A fitted model's guesses for real and hypothetical materials (not first-principles results):

We ran ML-HSE06 on a Nd8In8O19(110) slab [Cm] (from the bulk band edges) (remark: 4f levels left out) and found that its conduction band minimum below the vacuum level is 2.39 eV.
When a CsMgMnS2ClO7(120) slab [I-4] (from the bulk band edges) is calculated with ML-r2SCAN+U, the conduction band minimum below the vacuum level is 1.63 eV.
We ran ML-r²SCAN on a KPO3NH3(010) slab [P2_1/c] (from the bulk band edges) and found that its conduction band minimum below the vacuum level is 0.91 eV.
We ran ML-HSE06 on a Ca2SnTe3(001) slab [I4/mmm] (from the bulk band edges) and found that its conduction band minimum below the vacuum level is 3.37 eV.
When a GeSe2(001) slab [Pmmn] (from the bulk band edges) is calculated with ML-r2SCAN+rVV10, the conduction band minimum below the vacuum level is 4.79 eV.
We ran ML-HSE06 on a Sr2MnB6O12(21-34) slab [R-3] (from the bulk band edges) and found that its conduction band minimum below the vacuum level is 0.97 eV.
We ran ML-r2SCAN+rVV10 on a BaHgSiS4(010) slab [Ama2] (from the bulk band edges) and found that its conduction band minimum below the vacuum level is 3.36 eV.
When a CuNiTa4O12(100) slab [C2] (from the bulk band edges) is calculated with ML-r2SCAN+U, the conduction band minimum below the vacuum level is 5.83 eV.
When the (10-2) surface of La2ZnS4 [P21/c] (from the bulk band edges) is calculated with ML-r²SCAN, the conduction band minimum below the vacuum level is 3.12 eV.
We ran ML-HSE06 on a BaSr2ZnCd2Sb4(20-3) slab [P-1] (from the bulk band edges) and found that its conduction band minimum below the vacuum level is 2.94 eV.
When a Fe2TiO5(001) slab [P-1] (from the bulk band edges) is calculated with ML-r2SCAN+U, the conduction band minimum below the vacuum level is 4.50 eV.
We ran ML-r2SCAN+rVV10 on a FePSe3S(1-11) slab [P1] (from the bulk band edges) and found that its conduction band minimum below the vacuum level is 5.24 eV.